{"compound": "K2Te3Pb2", "space_group": "P2/m", "method": "ML-r²SCAN+rVV10", "hole effective mass [m_0]": 0.70}